ML estimates for possibly hypothetical materials (not calculations):

compound & space group & functional & remark & result \\
\hline
B$_4$As$_3$S(100) slab & I-42m & ML-r²SCAN+rVV10 & - & surface energy per unit area 1.33 J/m^2 \\
cubic Sr2ScRuO6 & Fm-3m & ML-r²SCAN & - & bulk elastic modulus 169 GPa \\
film of BP (100) (F-43m) on Ba$_2$ZrO$_4$ (001) (I4/mmm) & - & ML-r²SCAN+rVV10 & this method failed a lab check & work of separation per unit area 1.60 J/m^2 \\
Ba$_4$CN$_3$ & Pm-3m & ML-r²SCAN & - & resistivity ρ at 300 K 99 μΩ cm \\